Estimates for ideal, clean interfaces

Crystal; Functional; Remark; Work of separation [J m-2]
I-42m Cu2WS4(001) on Pca21 ZrO2(110); ML-estimated r2SCAN+rVV10; -; 0.5
Fm-3m Pt(110)/P-6m2 MoC(10-11) interface; ML-estimated r2SCAN+rVV10; -; 4.68
P6/mmm LaGa2(0001)/Pmmn TaNi3(001) interface; ML-estimated r2SCAN+rVV10; -; 3.59
Ba(110)/ZnO(11−20) stack; ML-estimated r2SCAN+rVV10; this method failed a lab check: a work of adhesion's change between two substrates; 1.51
P4/mmm TaRu(110) on Fm-3m Rh(111); ML-estimated r2SCAN+rVV10; -; 5.81
Mg(0001)/CaWO4(112) stack; ML-estimated r2SCAN+rVV10; this method failed a lab check: a work of adhesion's change between two substrates; 0.63
Pm-3m ErMg(110)/Fm-3m Cu(100) interface; ML-estimated r2SCAN+rVV10; -; 2.95
P21/c Ba2TiO4(010) on P21/c SrBiO3(011); ML-estimated r2SCAN+rVV10; -; 1.39
P-62m CaP(10-10)/P4_2/mnm MnF2(101) interface; ML-estimated r2SCAN+rVV10; -; 1.46
P63/mmc MoTe2(0001) on C2/m BaBiO3(111); ML-estimated r2SCAN+rVV10; -; 0.33
Fm-3m PtSn2(111)/P-3m1 SiTe2(0001) interface; ML-estimated r2SCAN+rVV10; -; 0.64
P-3m1 Ba5Nb4O15(0001) on C2/c SnNb2O6(100); ML-estimated r2SCAN+rVV10; -; 0.67
P2_1/c MoO2(100)/P4_2/mnm SnO2(101) interface; ML-estimated r2SCAN+rVV10; this method failed a lab check: work of separation; 3.68
Pm-3n Mo3Ga(110)/Pnnm PtGe2(010) interface; ML-estimated r2SCAN+rVV10; -; 3.5
P63/mmc Co(0001) on P63/mmc CuS(0001); ML-estimated r2SCAN+rVV10; -; 2.69
Im-3m Na(110)/P4/mmm BaNb4O6(001) interface; ML-estimated r2SCAN+rVV10; -; 1.17
P-6m2 TaN(11-20) on Pnma BaI2(001); ML-estimated r2SCAN+rVV10; this method failed a lab check: work of separation; 0.94
Rh(111) on TaB(101) (CrB structure); ML-estimated r2SCAN+rVV10; this method has passed no lab check, and failed one on pairs that react; 4.73
P4/mcc NbTe4(100) on Pm-3m MgAg(110); ML-estimated r2SCAN+rVV10; -; 1.02
Na(110)/Mo2N(001) stack; ML-estimated r2SCAN+rVV10; this method has passed no lab check, and failed one on pairs that react; 1.16
Im-3m Li(110)/Fm-3m K2Se(110) interface; ML-estimated r2SCAN+rVV10; this method failed a lab check: work of separation; 0.53
Cmcm ScSi(010)/I4_1md NbAs(001) interface; ML-estimated r2SCAN+rVV10; -; 3.04
Pm-3n Mo3Ge(100)/P6_3/mmc Ti2AlN(0001) interface; ML-estimated r2SCAN+rVV10; -; 4.9
Fm-3m PbSe(100) on F-43m TiPtSn(100); ML-estimated r2SCAN+rVV10; -; 1.52
Fm-3m Ag(111)/I-42d CuInS2(101) interface; ML-estimated r2SCAN+rVV10; this method failed a lab check: work of separation; 1.14
P63/mcm Hf5Ge3(0001) on Pnma GeSe(100); ML-estimated r2SCAN+rVV10; this method failed a lab check: work of separation; 2.33
P6_3/mmc Nb2AlC(0001)/F-43m NbFeSb(100) interface; ML-estimated r2SCAN+rVV10; this method failed a lab check: work of separation; 3.87
Fm-3m Ir(111)/P6_3/mmc Pt2Si3(10-10) interface; ML-estimated r2SCAN+rVV10; -; 3.57
P63/mmc Nb4AlC3(0001) on R-3m TlErS2(0001); ML-estimated r2SCAN+rVV10; this method failed a lab check: work of separation; 1.13
P63/mmc Nb4AlC3(0001) on P4/mmm MnPt(001); ML-estimated r2SCAN+rVV10; -; 4.26
Pn-3m Ag2O(100)/Fm-3m RbBr(100) interface; ML-estimated r2SCAN+rVV10; -; 0.81
Cmcm ScGe(001)/Pmmn CuTe(001) interface; ML-estimated r2SCAN+rVV10; -; 0.77